Machine-learning estimates, not calculations

surrogate HSE06 gives a tellurium–manganese defect pair (Te_{Si}–Mnᵢ) in diamond cubic Si an Eb (EF at midgap, energy cost of separating the pair) of 0.36 eV.

ML-estimated HSE06 gives a silver–tin defect pair (Ag_{Hf}–Sn_{Hf}) in monoclinic HfO₂ an Eb ((Ag_{Hf}–Sn_{Hf})⁵⁻ formed from Ag_{Hf}³⁻ + Sn_{Hf}²⁻, energy cost of separating the pair) of -0.81 eV.

ML-predicted HSE06 gives a fluorine–lithium defect pair (Fᵢ–Liᵢ) in 4H-SiC an Eb ((Fᵢ–Liᵢ)⁰ formed from Fᵢ⁻ + Liᵢ⁺, energy cost of separating the pair) of 1.09 eV.

ML-predicted HSE06 predicts that Ge on Al's site next to interstitial Cl in theta-Al2O3 [C2/m] has an Eb (EF at the VBM, energy cost of separating the pair) of -0.82 eV.

estimated HSE06 predicts that Cu on Zr's site next to Ti on Zr's site in monoclinic ZrO2 [P21/c] has an Eb (neutral pair from neutral constituents, energy cost of separating the pair) of 0.33 eV.

ML-predicted HSE06 predicts that a rhenium–tellurium defect pair (Re_{Ga}–Te_{N}) in wurtzite GaN [P6₃mc, No. 186] has an Eb ((Re_{Ga}–Te_{N})⁰ formed from Re_{Ga}⁻ + Te_{N}⁺, energy cost of separating the pair) of 1.24 eV.

surrogate HSE06 gives a niobium–nickel defect pair (Nb_{Al}–Niᵢ) in wurtzite AlN [P6₃mc, No. 186] an Eb (neutral pair from neutral constituents, energy cost of separating the pair) of 0.76 eV.